Within ML-r²SCAN+U and HSE06, Fe(BF$_4$)$_3$ (space group Cm, No. 8) is found to have a high-frequency dielectric constant of 1.99.
Zn2SnSe4 (space group I-42m) was studied in ML-r²SCAN, where its high-frequency dielectric constant equals 6.96.
PbIrAsO$_4$ (space group P1, No. 1) was studied in ML-HSE06, where its high-frequency dielectric constant equals 5.25.
orthorhombic Nd$_2$TiO$_5$ was studied in ML-HSE06, where its high-frequency dielectric constant equals 3.92.